Values estimated by a neural network for known or invented materials.

amorphous (Y<sub>2</sub>O<sub>3</sub>)<sub>0.56</sub>(ZrO<sub>2</sub>)<sub>0.208</sub>(HfO<sub>2</sub>)<sub>0.192</sub>(Nb<sub>2</sub>O<sub>5</sub>)<sub>0.04</sub> by ML-r2SCAN+rVV10 (remark: a learned potential made the glass) -> formation energy E<sub>f</sub> -3.8 eV/atom
amorphous Ta53Te47 oxide by ML-r2SCAN+rVV10 (remark: a learned potential made the glass) -> formation energy E<sub>f</sub> -2.2 eV/atom